Predictions of a model fitted to DFT for real and hypothetical materials

[ML-r2SCAN+U] triclinic Si2As2O7 [P-1, triclinic]: shear modulus = 16.4 GPa
[ML-r2SCAN+rVV10] monoclinic gallium selenide Ga2Se5 [Cc, monoclinic], at 300 kelvin: isotopically pure lattice thermal conductivity = 2.32 W/(m K)
[ML-r2SCAN] fcc Cr, dilute limit of Rh doping: heat of solution from its element = 0.03 eV
[ML-r2SCAN with hybrid band edges] amorphous Hf0.9La0.1O1.95/SiGe3 (remark: a learned potential made the glass; this method failed a lab check): electron barrier = 2.41 eV
[ML-r2SCAN+rVV10, quasi-harmonic to first order] trigonal Lu4TeSe2Br [P-3m1, trigonal]: mean linear thermal expansion at 300 K by r2SCAN = 14.8 10⁻⁶/K
[ML-r2SCAN on a learned potential's paths] tetragonal yttrium scandium protactinium oxide YScPa2O8 [P-42m, tetragonal], oxygen vacancy (V_O) diffusion, ion charge: -2, path: the easiest: migration barrier = 0.53 eV
[ML-HSE06] rhombohedral Zr10Si3Bi10As6 [R3m, rhombohedral]: estimated band gap = 0.00 eV
[ML-r2SCAN] tetragonal Na2GaBO4 [I-4, tetragonal] (remark: without LO-TO splitting): top optical phonon = 966 cm⁻¹
[ML-r2SCAN with HSE06's shift] amorphous Ga60Cu35Ti5 oxide (remark: a learned potential made the glass; this method failed a lab check): estimated Tauc gap = 3.48 eV
[ML-r2SCAN+rVV10 with HSE06 band edges] monolayer PtSe2 on Ag(110) (remark: this method failed a lab check): electron barrier = 0.70 eV
[ML-r2SCAN] ZrZn [P4/mmm]: plasma frequency = 2.90 eV
[ML-r2SCAN+rVV10] Sc(0001) on top of rutile-type TiO2(100) (remark: this method failed a lab check): work of separation = 3.16 J/m²